According to ML-r²SCAN with HSE06 band edges, a missing sulfur atom (VS) in CuOSY (space group P4/nmm) (remark: further charges may be stable) has a transition level above valence band (0/-1) of 2.49 eV.
According to ML-HSE06 with spin–orbit coupling, the GaP–Al<sub>0.8125</sub>Ga<sub>0.1875</sub>As<sub>0.8125</sub>P<sub>0.1875</sub> heterointerface on a (001) InP substrate (remark: this method failed a lab check) has an electron barrier from the first layer into the second of 0.21 eV.
According to ML-PBEsol with spin–orbit coupling, CPt<sub>3</sub>Te (space group R-3) has a phonon-limited resistivity at 300 K of 35.7 μΩ cm.
At the ML-r²SCAN+rVV10 level, the (10-110) surface of LiGe2As2 (space group R-3m) shows a surface energy of 0.61 J/m2.